Properties predicted by machine learning:

When CaGa9ZrO15(BO3) in P6_3/m is calculated with ML-r2SCAN, the heat of formation is -2.37 eV per atom.